Surrogate-model predictions

{"compound": "SiC (silicon carbide)", "space_group": "P63mc", "system": "Co_i diffusion, 4H, net charge 0", "method": "surrogate HSE06", "migration barrier [eV]": 1.52}
{"compound": "HfO2 (hafnium oxide)", "space_group": "Pca21", "system": "Sc–Mo complex (Sc_Hf–Mo_Hf)", "method": "estimated HSE06", "remark": "shallow levels aren't counted", "(-1/-2) charge transition level above the VBM [eV]": 4.69}
{"compound": "CdTe (cadmium telluride)", "system": "Cd-vacancy-assisted migration of Cd-site Zr, doubly negative", "method": "ML-predicted HSE06", "migration barrier [eV]": 1.41}
{"compound": "alpha-quartz silica", "system": "Y–Hf complex (Y_Si–Hf_Si)", "method": "estimated HSE06", "complex binding energy ((Hf_Si-Y_Si)⁺¹ from Hf_Si⁰ + Y_Si⁺¹, energy cost of separating the pair) [eV]": 0.75}